Surrogate-model predictions

Within ML-predicted r2SCAN+rVV10, the cubic YPd3(100)/tetragonal Ti5Te4(100) interface is found to have a work of separation of 1.63 J/m².
Within ML-predicted r2SCAN+rVV10, the hexagonal YGa2(11-20)/hexagonal Pm(0001) interface is found to have a work of separation of 2.36 J/m².
the tetragonal Ba2CaWO6(110)/rock-salt MgO(100) interface was studied in ML-predicted r2SCAN+rVV10, where its work of separation equals 1.75 J/m².
P63mc MoN(10-10) on F-43m ZnSe(100) was studied in ML-predicted r2SCAN+rVV10 (remark: this method failed a lab check: work of separation), where its work of separation equals 1.39 J/m².
Within ML-predicted r2SCAN+rVV10, the cubic PbTe(110)/half-Heusler ThNiSn(110) interface is found to have a work of separation of 1.88 J/m².
the tetragonal TaMoN(001)/rhombohedral Ge4As2Te7(0001) interface was studied in ML-predicted r2SCAN+rVV10 (remark: this method failed a lab check: work of separation), where its work of separation equals 0.86 J/m².
Within ML-predicted r2SCAN+rVV10, the B2 TiTc(111)/hexagonal Zr(0001) interface is found to have a work of separation of 4.73 J/m².
the tetragonal Zr3Si(100)/cubic CoSi2(110) interface was studied in ML-predicted r2SCAN+rVV10, where its work of separation equals 4.25 J/m².
Within ML-predicted r2SCAN+rVV10, Al(111) on TiN(001) (rock salt structure) (remark: this method has passed no lab check, and failed one on pairs that react) is found to have a work of separation of 1.32 J/m².
the tetragonal MoO2(001)/cubic Mo3Ga(100) interface was studied in ML-predicted r2SCAN+rVV10, where its work of separation equals 3.37 J/m².
Within ML-predicted r2SCAN+rVV10, the tetragonal Hf2Si(101)/fcc Co(110) interface is found to have a work of separation of 4.06 J/m².
Aem2 Ta3S2(010) on F-43m HfPdSn(110) was studied in ML-predicted r2SCAN+rVV10 (remark: this method failed a lab check: work of separation), where its work of separation equals 1.25 J/m².
Cu(111) deposited on rock salt-structured NbN(110) was studied in ML-predicted r2SCAN+rVV10 (remark: this method has passed no lab check, and failed one on pairs that react), where its work of separation equals 2.95 J/m².
Within ML-predicted r2SCAN+rVV10, the C15 ZrW2(110)/cubic HfB12(110) interface is found to have a work of separation of 6.89 J/m².
Pm-3m ScPt(111) on Cmcm NiB(110) was studied in ML-predicted r2SCAN+rVV10, where its work of separation equals 3.65 J/m².
Within ML-predicted r2SCAN+rVV10, the cubic LaSb(100)/fcc Pd(111) interface is found to have a work of separation of 2.78 J/m².
Within ML-predicted r2SCAN+rVV10, the rhombohedral RbErS2(0001)/tetragonal Ba2ZnN2(101) interface is found to have a work of separation of 0.9 J/m².
Within ML-predicted r2SCAN+rVV10, the bcc Cs(100)/antifluorite Na2Te(111) interface (remark: this method failed a lab check: work of separation) is found to have a work of separation of 0.24 J/m².
the pyrochlore Ca2Nb2O7(110)/orthorhombic Sr2PdO3(001) interface was studied in ML-predicted r2SCAN+rVV10, where its work of separation equals 0.99 J/m².
the orthorhombic Y4C5(100)/413 MAX phase AlTi4N3(0001) interface was studied in ML-predicted r2SCAN+rVV10, where its work of separation equals 2.5 J/m².
the trigonal SrMg2Sb2(10-11)/orthorhombic CrSBr(001) interface was studied in ML-predicted r2SCAN+rVV10, where its work of separation equals 0.24 J/m².
Within ML-predicted r2SCAN+rVV10, the cubic PtSn2(111)/rhombohedral Ni3S2(21-31) interface is found to have a work of separation of 0.86 J/m².
Within ML-predicted r2SCAN+rVV10, the cubic CoSi(100)/cubic GaN(100) interface (remark: this method failed a lab check: work of separation) is found to have a work of separation of 4.14 J/m².
Within ML-predicted r2SCAN+rVV10, the bcc Li(110)/trigonal BaMg2Sb2(0001) interface (remark: this method failed a lab check: work of separation) is found to have a work of separation of 0.96 J/m².